Machine-learning estimates, not calculations

Calculations on C2/c Ta6S(10-1) grown on R-3m CaCN2(01-12) with ML-estimated r2SCAN+rVV10 (remark: this method failed a lab check: work of separation) yield a work of separation (WoS) of 1.07 J/m2.
Calculations on P63/mmc Ta2AlC(0001) grown on I41md TaP(103) with ML-estimated r2SCAN+rVV10 yield a work of separation (WoS) of 4.34 J/m2.
Calculations on R3m GeTe(11-20) grown on P-3m1 PtS2(0001) with ML-estimated r2SCAN+rVV10 yield a work of separation (WoS) of 0.31 J/m2.
Calculations on Imm2 SrSi6N8(110) on C2/m As2Te3(001) with ML-estimated r2SCAN+rVV10 yield a work of separation (WoS) of 1.33 J/m2.
With ML-estimated r2SCAN+rVV10, we obtain for F-43m NdPdBi(110) grown on Pm-3m BaSnO3(110) a work of separation (WoS) of 1.94 J/m2.
With ML-estimated r2SCAN+rVV10, we obtain for Li(110) on ReB2(10−10) (rhenium diboride structure) (remark: this method has passed no lab check, and failed one on pairs that react) an interfacial cleavage energy of 2.99 J/m2.
Calculations on Pmc21 AlGaN2(110) [wurtzite (10-10)] grown on Pmn21 Cu3PSe4(110) with ML-estimated r2SCAN+rVV10 yield a work of separation (WoS) of 0.85 J/m2.
With ML-estimated r2SCAN+rVV10, we obtain for P63/mmc Er(10-11) on P6/mmm MgB2(10-10) a work of separation (WoS) of 4.44 J/m2.